{"compound": "Ba2SrFeMo2O9", "space_group": "P4mm", "method": "ML-DFT-r2SCAN", "bulk modulus under hydrostatic loading [GPa]": 163}
{"compound": "Ba₂LaTi₅Al₃O₉", "space_group": "Pm, #6", "method": "ML-DFT-r2SCAN", "bulk modulus under hydrostatic loading [GPa]": 124}